# Estimates from a network trained on simulations for known or invented materials (not simulated directly)

| Crystal | Method | Remark | Result |
|---|---|---|---|
| amorphous iron-cobalt-boron-tellurium (37 at.% Fe, 16 at.% Co, 34 at.% B and 13 at.% Te) | ML-DFT-r2SCAN | a learned potential made the glass | energy of formation from the elements 0.09 eV atom⁻¹ |
| orthorhombic AlGaN2(100) [wurtzite (11-20)]/orthorhombic SrSnO3(010) junction | ML-r²SCAN+rVV10 with HSE06 band edges | - | valence band offset (film relative to the substrate) 1.33 eV |
| AlGaSb (Al content 50%)/InAsSb (Sb content 6.25%) grown on AlSb(110) | ML-HSE06 + spin-orbit coupling | this method failed a lab check | valence band offset (first layer relative to the second layer) 0.30 eV |
| amorphous In-doped P2O5 (17 cation % In) | ML-r²SCAN+rVV10 | a learned potential made the glass | mass per unit volume 3.04 g/cc |